ML-r2SCAN+rVV10 gives non-crystalline Sn26.71La6.85W0.68O65.75 (remark: a learned potential made the glass) a formation energy per atom (E_form) of -2.12 eV/atom.
ML-r2SCAN+rVV10 gives non-crystalline Zr20.5La9.4W3.7O66.3 (remark: a learned potential made the glass) a formation energy per atom (E_form) of -3.53 eV/atom.
ML-r2SCAN+rVV10 gives amorphous Zn34Nb23Ag22Al21 oxide (remark: a learned potential made the glass) a formation energy per atom (E_form) of -2.21 eV/atom.
ML-r2SCAN+rVV10 predicts that non-crystalline Si19.3Ta9.8Zr2.5O68.3 (remark: a learned potential made the glass) has a formation energy per atom (E_form) of -3.02 eV/atom.
ML-r2SCAN+rVV10 predicts that amorphous Si54K21Zr15Fe10 oxide (remark: a learned potential made the glass) has a formation energy per atom (E_form) of -2.97 eV/atom.
ML-DFT (r2SCAN) gives a-CoZrBP (atomic ratio Co:Zr:B:P = 80:6:9:5) (remark: a learned potential made the glass) a formation energy per atom (E_form) of -0.03 eV/atom.
ML-DFT (r2SCAN) predicts that a-MoCoB (atomic ratio Mo:Co:B = 79:9:12) (remark: a learned potential made the glass) has a formation energy per atom (E_form) of 0.21 eV/atom.
ML-DFT (r2SCAN) predicts that amorphous Mo31Ni41Y28 (remark: a learned potential made the glass) has a formation energy per atom (E_form) of 0.02 eV/atom.
ML-r2SCAN+rVV10 predicts that non-crystalline Si26.8Mg11.4Na2.4O45.7N13.7 (remark: a learned potential made the glass) has a formation energy per atom (E_form) of -2.48 eV/atom.
ML-r2SCAN+rVV10 gives non-crystalline Sn19In8.9Si5Zn2.9O64.2 (remark: a learned potential made the glass) a formation energy per atom (E_form) of -1.91 eV/atom.
ML-r2SCAN+rVV10 gives amorphous B43Al34Si23 oxide (remark: a learned potential made the glass) a formation energy per atom (E_form) of -2.83 eV/atom.
ML-r2SCAN+rVV10 gives non-crystalline CoPS (atomic ratio Co:P:S = 48:26:26) (remark: a learned potential made the glass) a formation energy per atom (E_form) of -0.28 eV/atom.
ML-r2SCAN+rVV10 gives non-crystalline SnTeSe (atomic ratio Sn:Te:Se = 54:10:36) (remark: a learned potential made the glass) a formation energy per atom (E_form) of -0.18 eV/atom.
ML-r2SCAN+rVV10 predicts that non-crystalline Zn28.2Pb8.9Ga8Sn1.9O52.9 (remark: a learned potential made the glass) has a formation energy per atom (E_form) of -1.65 eV/atom.
ML-r2SCAN+rVV10 gives non-crystalline Si12.3B10.5Ge7.4Hf4.9O64.9 (remark: a learned potential made the glass) a formation energy per atom (E_form) of -2.65 eV/atom.
ML-r2SCAN+rVV10 gives non-crystalline Zn29.4Al16.5O54.1 (remark: a learned potential made the glass) a formation energy per atom (E_form) of -2.23 eV/atom.
ML-r2SCAN+rVV10 predicts that non-crystalline Hf17.2Nb9.1Sr6.4Ta1O66.2 (remark: a learned potential made the glass) has a formation energy per atom (E_form) of -3.43 eV/atom.
ML-r2SCAN+rVV10 predicts that non-crystalline Ba17.8B13.3Si10.4O58.5 (remark: a learned potential made the glass) has a formation energy per atom (E_form) of -3.04 eV/atom.
ML-r2SCAN+rVV10 predicts that non-crystalline Ti17.5Ga14.6Bi4.4O63.5 (remark: a learned potential made the glass) has a formation energy per atom (E_form) of -2.62 eV/atom.
ML-r2SCAN+rVV10 predicts that non-crystalline Ga22.4Lu12.8Y4.8O60 (remark: a learned potential made the glass) has a formation energy per atom (E_form) of -2.78 eV/atom.
ML-r2SCAN+rVV10 gives non-crystalline Sc13.1P12.1Zr8.4O66.5 (remark: a learned potential made the glass) a formation energy per atom (E_form) of -3.28 eV/atom.
ML-r2SCAN+rVV10 predicts that amorphous B72H7O10Si11 at 2.341 g/cm³ (remark: a learned potential made the glass) has a formation energy per atom (E_form) of -0.13 eV/atom.
ML-r2SCAN+rVV10 gives amorphous Al67Ta12Sc11Zr10 oxide (remark: a learned potential made the glass) a formation energy per atom (E_form) of -3.31 eV/atom.
ML-r2SCAN+rVV10 gives non-crystalline CoTaNH (atomic ratio Co:Ta:N:H = 31:11:48:10, density 2.928 g/cm³) (remark: a learned potential made the glass) a formation energy per atom (E_form) of -0.14 eV/atom.
ML-r2SCAN+rVV10 gives non-crystalline Ti25.5Nb5.6Pb2O66.9 (remark: a learned potential made the glass) a formation energy per atom (E_form) of -3.14 eV/atom.
ML-r2SCAN+rVV10 gives non-crystalline Ga23Y12.7Mg5.3O58.9 (remark: a learned potential made the glass) a formation energy per atom (E_form) of -2.70 eV/atom.
ML-r2SCAN+rVV10 gives non-crystalline Ti23.2Ta6.9Y2.6O67.4 (remark: a learned potential made the glass) a formation energy per atom (E_form) of -3.29 eV/atom.
ML-r2SCAN+rVV10 predicts that non-crystalline GeAsTeSe (atomic ratio Ge:As:Te:Se = 36:19:25:20) (remark: a learned potential made the glass) has a formation energy per atom (E_form) of 0.00 eV/atom.
ML-r2SCAN+rVV10 gives non-crystalline Si25.5La6.5Zr2.4O65.6 (remark: a learned potential made the glass) a formation energy per atom (E_form) of -3.17 eV/atom.
ML-r2SCAN+rVV10 gives non-crystalline Si27.2La9.6B5O22.1N36.1 (remark: a learned potential made the glass) a formation energy per atom (E_form) of -1.92 eV/atom.
ML-r2SCAN+rVV10 predicts that non-crystalline Zn29.9W5.5In3.8Sn2.9O57.9 (remark: a learned potential made the glass) has a formation energy per atom (E_form) of -1.75 eV/atom.
ML-r2SCAN+rVV10 predicts that amorphous Al84Ti16 oxide (remark: a learned potential made the glass) has a formation energy per atom (E_form) of -3.25 eV/atom.